Output of a DFT surrogate for known or invented materials (not first-principles results)

Crystal & Theory & Remark & Effective work function [eV] \\
\hline
zirconia covered by largely disordered Zr$_3$Ni & ML-r2SCAN & a learned potential made the glass; this method failed a lab check & 3.62 \\
alumina covered by crystalline nickel monocarbide, with 7 O/nm² at the interface & ML-r2SCAN & a learned potential made the glass; this method failed a lab check & 5.13 \\
Sr3Ir on amorphous Al2O3 with 7 O/nm² between them & ML-r2SCAN & a learned potential made the glass; this method failed a lab check & 3.27 \\
hafnium oxide covered by AlY & ML-r2SCAN & a learned potential made the glass; this method failed a lab check & 3.31 \\
alumina covered by Al$_3$Os & ML-r2SCAN & a learned potential made the glass; this method failed a lab check & 3.65 \\
crystalline Ta3HfC4 on amorphous Al2O3 & ML-r2SCAN & a learned potential made the glass; this method failed a lab check & 3.79 \\
silica covered by ZrSb & ML-r2SCAN & a learned potential made the glass; this method failed a lab check & 4.18 \\
hafnium oxide covered by Co$_3$Fe & ML-r2SCAN & a learned potential made the glass; this method failed a lab check & 4.25 \\
alumina covered by crystalline W$_3$Ir & ML-r2SCAN & a learned potential made the glass; this method failed a lab check & 4.62 \\
zirconia covered by Ag$_3$Hf & ML-r2SCAN & a learned potential made the glass; this method failed a lab check & 3.82 \\
crystalline Zr3MoC4 on amorphous ZrO2 & ML-r2SCAN & a learned potential made the glass; this method failed a lab check & 4.04 \\
crystalline Ti3ReN4 on amorphous ZrO2 with 4.5 O/nm² between them & ML-r2SCAN & a learned potential made the glass; this method failed a lab check & 4.69 \\